# Machine-learning estimates for known or invented materials

| Compound | Space group | System | Method | Remark | Result |
|---|---|---|---|---|---|
| monoclinic Cu5ScO4 | #14 | - | ML-DFT-r2SCAN | - | electron effective mass 1.20 m_0 |
| Sr3LaZnWO8 | Amm2 | - | ML-DFT-HSE06 | - | ion-clamped dielectric constant 4.26 |
| amorphous Si72Zr18Ca10 oxide | - | - | ML-r²SCAN+rVV10 | a learned potential made the glass | mass density 2.84 g/cm3 |
| Cd2GeSiN4 | I-4 | (100) surface | ML-DFT-r2SCAN | - | surface energy σ 2.07 J m-2 |
| SrTa2Ge2 | I4/mmm | (001) surface | ML-DFT-r2SCAN | - | oxygen adsorption energy calculated with the r²SCAN functional -1.30 eV |
| InP/AlAs heterojunction grown on In0.432Ga0.568As(110) | - | - | ML-HSE06+SOC | this method failed a lab check | conduction band discontinuity ΔEc (positive if higher in AlAs) 0.42 eV |
| Ba2MgBiSb | Cmc21 | Pb on Bi's site | ML-DD-RSH-CAM | further charges may be stable | trap level Et − Ev (−/0) 0.38 eV |
| rhombohedral Nd2FeAlO6 | #148 | - | ML-r²SCAN+U | - | electron effective mass 7.9 m_0 |